Task: estimate the ML-r2SCAN+rVV10 result for trigonal MgNF (space group P$\bar{3}$m1, no. 164) (remark: without LO-TO splitting).
Answer: highest-frequency Γ mode without LO–TO splitting 1430 cm^-1

Task: estimate the ML-HSE06 hybrid DFT result for orthorhombic Sm$_{3}$TaO$_{7}$ (space group C222$_{1}$, no. 20) (remark: without LO-TO splitting).
Answer: highest-frequency Γ mode without LO–TO splitting 881 cm^-1

Q: What does ML-r2SCAN+U give for monoclinic FeV(BO$_{3}$)$_{2}$ (space group P2$_{1}$/c, no. 14) (remark: without LO-TO splitting)?
A: The highest-frequency Γ mode without LO–TO splitting is 1277 cm^-1.

Q: What does ML-r2SCAN meta-GGA give for hexagonal Hf$_{13}$Nb$_{7}$Ni$_{10}$ (space group P$\bar{6}$m2, no. 187) (remark: without LO-TO splitting)?
A: The highest-frequency Γ mode without LO–TO splitting is 260 cm^-1.

Q: What does ML-r2SCAN meta-GGA give for monoclinic CsLa$_{2}$NbO$_{6}$ (space group C2, no. 5) (remark: without LO-TO splitting)?
A: The highest-frequency Γ mode without LO–TO splitting is 749 cm^-1.

Task: estimate the ML-r2SCAN meta-GGA result for tetragonal Hf$_{3}$Sn$_{2}$ (space group P4$_{2}$/mnm, no. 136) (remark: without LO-TO splitting).
Answer: highest-frequency Γ mode without LO–TO splitting 215 cm^-1

Task: estimate the ML-r2SCAN meta-GGA result for monoclinic ordered Ca$_{0.25}$Sr$_{0.75}$ZrO$_{3}$ (space group Pm, no. 6) (remark: without LO-TO splitting).
Answer: highest-frequency Γ mode without LO–TO splitting 782 cm^-1

Task: estimate the ML-r2SCAN+rVV10 result for orthorhombic Mg$_{8}$Cd$_{3}$ZnS$_{12}$ (space group P222, no. 16) (remark: without LO-TO splitting).
Answer: highest-frequency Γ mode without LO–TO splitting 381 cm^-1

Q: What does ML-r2SCAN meta-GGA give for Rb2LiLu3O6 (space group R-3m) (remark: without LO-TO splitting)?
A: The highest-frequency Γ mode without LO–TO splitting is 583 cm^-1.

Q: What does ML-r2SCAN meta-GGA give for Rb3AlMo2O6(AsO4)2 (space group P-1) (remark: without LO-TO splitting)?
A: The highest-frequency Γ mode without LO–TO splitting is 986 cm^-1.

Task: estimate the ML-r2SCAN meta-GGA result for rhombohedral BiAlO$_{3}$ (space group R$\bar{3}$c, no. 167) (remark: without LO-TO splitting).
Answer: highest-frequency Γ mode without LO–TO splitting 694 cm^-1

Task: estimate the ML-r2SCAN+U result for monoclinic Nd$_{2}$CoCrO$_{6}$ (space group P2$_{1}$/c, no. 14) (remark: without LO-TO splitting).
Answer: highest-frequency Γ mode without LO–TO splitting 678 cm^-1